Machine-learning estimates, not calculations

Calculations on the Ga_O–N_i complex in rock salt magnesium monoxide with surrogate HSE06 (remark: shallow levels aren't counted) yield a (+/2+) defect level above the top of the valence band of 2.96 eV. Calculations on migration of the chromium interstitial in cubic zinc monoselenide [F-43m] (zinc-blende, +1 charge state) with surrogate HSE06 yield a migration barrier of 0.46 eV. With ML-HSE06, we obtain for diffusion of the Se_O-V_O complex in tetragonal zirconium(IV) oxide [P42/nmc] (tetragonal, neutral) a migration barrier of 3.02 eV. Calculations on Ca on Ge's site next to Hf on Ge's site in rutile GeO2 [P42/mnm] with ML-HSE06 yield a binding energy Eb (neutral pair from neutral constituents, isolated defects minus complex) of 0.35 eV. With ML-HSE06, we obtain for the Al_Ti–Cu_i complex in anatase (titanium(IV) oxide) a binding energy Eb (neutral pair from neutral constituents, isolated defects minus complex) of 3.25 eV. Calculations on Ni migration by the vacancy mechanism in SiC [F-43m] (3C, on Si's site, paired with a vacancy of Si, charge +1) with ML-predicted r2SCAN yield a migration barrier of 5.01 eV. Calculations on the Be_Al–Ge_Al complex in alpha-aluminum(III) oxide with ML-predicted HSE06 yield a binding energy Eb ((Be_Al-Ge_Al)′′ from Be_Al′ + Ge_Al′, isolated defects minus complex) of -0.25 eV. With ML-predicted HSE06, we obtain for migration of the manganese interstitial in cubic red copper oxide [Pn-3m] (cuprite, +1 charge state) a migration barrier of 0.62 eV. With ML-r2SCAN, we obtain for migration of the zirconium interstitial in rhombohedral yttrium oxide fluoride [R-3m] (rhombohedral, neutral) a migration barrier of 1.81 eV. With ML-predicted HSE06, we obtain for S on O's site next to W on In's site in bixbyite In2O3 [Ia-3] (remark: shallow levels aren't counted) a (3+/5+) defect level above the top of the valence band of 0.76 eV. With surrogate HSE06, we obtain for the C_Ga–Li_Ga complex in beta-gallium sesquioxide [C2/m] a binding energy Eb ((C_Ga-Li_Ga)^× from C_Ga^• + Li_Ga′, isolated defects minus complex) of 1.36 eV. Calculations on the Ag_B–Re_B complex in cubic boron monoarsenide [F-43m] with ML-predicted HSE06 (remark: shallow levels aren't counted) yield a (+/2+) defect level above the top of the valence band of 0.08 eV. With estimated HSE06, we obtain for the As_Ga–Sn_Ga complex in zinc blende gallium monoarsenide [F-43m] a binding energy Eb (neutral pair from neutral constituents, isolated defects minus complex) of 0.11 eV. With ML-estimated HSE06, we obtain for the Si_Hf–O_i complex in monoclinic ordered Hf0.5Zr0.5O2 [Pc] (an ordered alloy) (remark: shallow levels aren't counted) a (3-/2-) defect level above the top of the valence band of 5.53 eV. With ML-HSE06, we obtain for the K_Al–Mn_Al complex in wurtzite aluminium nitride [P63mc] (remark: shallow levels aren't counted) a (2-/-) defect level above the top of the valence band of 2.43 eV. With ML-predicted HSE06, we obtain for the Na_La–Sc_La complex in hexagonal lanthanum sesquioxide a binding energy Eb ((Na_La-Sc_La)′′ from Na_La′′ + Sc_La^×, isolated defects minus complex) of 0.16 eV. Calculations on Cr migration by the interstitial mechanism in InP [F-43m] (zinc-blende, charge +2) with ML-estimated r2SCAN yield a migration barrier of 0.91 eV. Calculations on the Co_i–H_i complex in polar orthorhombic hafnium(IV) oxide [Pca21] with ML-predicted HSE06 yield a binding energy Eb ((Co_i-H_i)^••• from Co_i^•• + H_i^•, isolated defects minus complex) of -0.3 eV. Calculations on antimony replacing gallium paired with vanadium in an interstitial position in wurtzite gallium mononitride [P63mc] with surrogate HSE06 yield a binding energy Eb (neutral pair from neutral constituents, isolated defects minus complex) of 0.77 eV. Calculations on the Ti_Si–O_i complex in elemental silicon-I with ML-predicted HSE06 yield a binding energy Eb (neutral pair from neutral constituents, isolated defects minus complex) of 0.36 eV. With ML-HSE06, we obtain for the N_O–Si_Sn complex in alpha-tin(II) oxide [P4/nmm] a binding energy Eb ((N_O-Si_Sn)′ from N_O′ + Si_Sn^×, isolated defects minus complex) of 0.01 eV. Calculations on the Mg_Hf–Cl_i complex in tetragonal hafnium(IV) silicate [I41/amd] with estimated HSE06 yield a binding energy Eb ((Mg_Hf-Cl_i)′ from Mg_Hf′′ + Cl_i^•, isolated defects minus complex) of 1.94 eV. Calculations on Sn on Ge's site next to Zn on Ge's site in diamond-cubic Ge [Fd-3m] with surrogate HSE06 yield a binding energy Eb (EF = Ev + Eg/2, isolated defects minus complex) of -0.08 eV. Calculations on the F_N–V_B complex in cubic boron nitride [F-43m] with estimated HSE06 (remark: shallow levels aren't counted) yield an acceptor ionization energy (-/0) of 3.22 eV. With ML-HSE06, we obtain for the Cu_i–Cu_i complex in α-quartz silicon(IV) oxide [P3221] a binding energy Eb ((Cu_i-Cu_i)′′ from Cu_i′ + Cu_i′, isolated defects minus complex) of 0.05 eV. Calculations on the N_i–O_i complex in diamond (carbon) with surrogate HSE06 (remark: shallow levels aren't counted) yield a (0/+) defect level above the top of the valence band of 1.83 eV. Calculations on Ru migration by the interstitial mechanism in GaSb [F-43m] (zinc-blende, charge +1) with surrogate r2SCAN yield a migration barrier of 0.74 eV. With ML-predicted HSE06, we obtain for the Lu_Si–Y_Si complex in zircon (ZrSiO4) a binding energy Eb ((Lu_Si-Y_Si)′′ from Lu_Si′ + Y_Si′, isolated defects minus complex) of -0.22 eV. With estimated HSE06, we obtain for the Y_La–Y_La complex in rhombohedral lanthanum aluminium oxide [R-3c] a binding energy Eb (neutral pair from neutral constituents, isolated defects minus complex) of -0.01 eV. With ML-estimated HSE06, we obtain for the In_Si–La_Si complex in β-trisilicon tetranitride (remark: shallow levels aren't counted) a (0/+) defect level above the top of the valence band of 0.22 eV. Calculations on F on O's site next to Te on O's site in InGaZnO4 [P2/m] (an ordered alloy) with ML-predicted HSE06 yield a binding energy Eb ((F_O-Te_O)^••• from F_O^• + Te_O^••, isolated defects minus complex) of -0.31 eV. With ML-HSE06, we obtain for Cl on O's site next to Nb on Sc's site in cubic Sc2O3 [Ia-3] (remark: shallow levels aren't counted) a (2+/3+) defect level above the top of the valence band of 3.36 eV.